Estimated by a model fitted to DFT

Crystal	System	Method	Remark	E(-1/-2) − E_VBM [eV]
4H-SiC	H-on-Si substitution and As on the Si sublattice side by side	ML-estimated HSE06	shallow levels aren't counted	2.2